At the ML-RPBE level, the HfPd2CuIn2 (11-20) surface (P-3m1, #164) shows a RPBE ΔE_ads(*H) of -0.32 eV.
At the ML model of the study of adsorption in HSE06+D4 (starting from r2SCAN's structures) level, the CaMg2Ni9 (10-11) surface (R-3m, #166) shows a ΔE_S* (HSE06+D4) of -2.85 eV.
According to an ML model of the study of adsorption in HSE06 (starting from r2SCAN+rVV10's structures), the BaNi2Al3 (001) surface (Cmcm, #63) has a ΔE_ads(H2O) at the HSE06 level of -0.76 eV.
At the ML-RPBE level, the EuMo6Se8 (11-20) surface (R-3, #148) shows an adsorption energy of CO calculated with the RPBE functional of -1.02 eV.
According to ML-DFT-r2SCAN, the (120) surface of CuMg2BS4 (Pmn21) has a H2O adsorption energy (r2SCAN) of -1.05 eV.
According to an ML model of the study of adsorption in HSE06 (starting from r2SCAN's structures), the IrAcB (010) surface (Fdd2, #43) has an E_ads(H) from HSE06 of -0.84 eV.
At the ML-DFT-r2SCAN level, the (10-12) surface of TiPdIn (P63/mmc) shows a NH3 adsorption energy (r2SCAN) of -1.04 eV.
At the ML model of the study of adsorption in HSE06+D4 (starting from r2SCAN's structures) level, the Tc4FeGe (010) surface (Cmmm, #65) shows a ΔE_N* (HSE06+D4) of -1.22 eV.
At the ML-RPBE level, the ordered Si0.75Ge0.25 (001) surface (I-42d, #122) shows a RPBE ΔE_ads(*N) of -0.26 eV.
According to ML-RPBE, the Zr3BiC (100) surface (Pm-3m, #221) has an adsorption energy of OH calculated with the RPBE functional of -1.77 eV.
According to ML-DFT-r2SCAN, the Zr5Mn4Fe (112) surface (P4/mmm, #123) has an E_ads(C) from r2SCAN of 0.70 eV.
According to ML-RPBE, the Ni2SnK (10-10) surface (P-6m2, #187) has a RPBE ΔE_ads(*O) of -0.08 eV.
According to an ML model of the study of adsorption in HSE06 (starting from r2SCAN+rVV10's structures), the SrNbVO6 (201) surface (P2_12_12_1, #19) has an E_ads(O) from HSE06 of 3.12 eV.
At the ML-RPBE level, the Sc3CuGe3 (001) surface (Imm2, #44) shows a RPBE ΔE_ads(*N) of -0.39 eV.
At the ML-DFT-r2SCAN level, the (001) surface of MgNbGa4O (Pmmn) shows a CO adsorption energy (r2SCAN) of -0.59 eV.
According to an ML model of the study of adsorption in HSE06 (starting from r2SCAN+rVV10's structures), the palladium aluminate (110) surface (I-42d, #122) has an E_ads(O) from HSE06 of 2.46 eV.